Compound & Symmetry & System & Theory & Remark & Result \\
\hline
Ca1 Cu2 Mg6 Ni2 Ti1 & #5 & - & ML-r2SCAN meta-GGA & - & visible light transmittance of a 10 nm film 24 % \\
Gd1 I1 O4 Sb2 & #123 & - & ML-r2SCAN shifted to the HSE06 gap & - & threshold energy for direct absorption of 1 per micrometer 2.1 eV \\
amorphous Si53Ti35Pt12 oxide & - & - & ML-r2SCAN+rVV10 & a learned potential made the glass & bond length (mean) 1.77 Å \\
Ti2Li3Zn & P63/mmc & - & ML-r2SCAN meta-GGA & - & LSPR quality factor −ε′/ε″ (λ = 633 nm) 0.3 \\
Sm6ScCrGa3C3 & P-1 & - & ML-r2SCAN meta-GGA & - & ε″ (interband, 1.5 eV) 20 \\
Ag2 Al1 Ca1 & #62 & - & ML-r2SCAN meta-GGA & - & opaque-surface solar absorptance α_sol 34 % \\
TaZn2Co5TcAu & I4/mmm & - & ML-r2SCAN meta-GGA & - & average sound velocity 3.0 km s⁻¹ \\
Al3ScSi2 & Fmm2 & - & ML-r2SCAN meta-GGA & - & elastic anisotropy index Aᵁ 0.6 \\
As1 La3 O1 Ti1 & #11 & - & ML-r2SCAN+rVV10 & - & elastic tensor component C13 37 GPa \\
Ir3 Ni1 & #166 & - & ML-r2SCAN meta-GGA & - & LSPR quality factor −ε′/ε″ (λ = 633 nm) 0.7 \\
Y2Tl4MoPt8O25 & Cm & - & ML-r2SCAN shifted to the HSE06 gap & - & ideal solar cell efficiency for a 0.5 μm thick absorber with direct absorption only 19 % \\
Al1 Cr4 Mn1 Se8 & #216 & - & ML-r2SCAN meta-GGA & - & average phonon wavenumber 178 1/cm \\
F8 Mg1 Mn3 & #221 & - & ML-r2SCAN+U & - & energy distance to the next-lowest conduction band with the same spin orientation 1.5 eV \\
C3H4InO5 & #7 & - & ML-r2SCAN+U+rVV10 & - & atomic volume 10 Å³/atom \\
TiIr4 & R-3m & - & ML-r2SCAN meta-GGA & - & B 318 GPa \\
Au11 Sn1 Y1 & #12 & - & ML-r2SCAN meta-GGA & - & ρλ product along the least favorable axis 20 ×10⁻¹⁶ Ω m² \\
hexagonal tungsten bronze-type AlF3 & - & Cu_{i} & ML-r2SCAN, against HSE06's band edges & - & deepest defect transition level, from the nearer of the VBM and CBM 3.4 eV \\
Bi2 K4 Zn1 & #20 & - & ML-r2SCAN shifted to the HSE06 gap + SOC & - & predicted E_onset − Eg 0.50 eV \\
Ba6 Cu7 Tl4 V1 & #166 & - & ML-r2SCAN meta-GGA & - & E_form (SOC) -0.1 eV per atom \\
La2RuP4 & I4/mmm & - & ML-r2SCAN+rVV10 & - & reflectance at 450 nm 42 % \\
Ga1 Pb2 Sb1 & #122 & - & ML-r2SCAN+rVV10 & - & elastic tensor component C11 56 GPa \\
Al3 F22 Ga1 Li4 Mg3 & #12 & - & ML-r2SCAN meta-GGA & - & amorphous limit of the lattice thermal conductivity 1.7 W m-1 K-1 \\
Ca2 Pd9 Zn1 & #123 & - & ML-r2SCAN meta-GGA & - & electronic DOS at the Fermi energy 0.9 per eV per atom \\
Co4 Np1 Sc7 & #1 & - & ML-r2SCAN meta-GGA & - & cohesive energy 4.4 eV per atom \\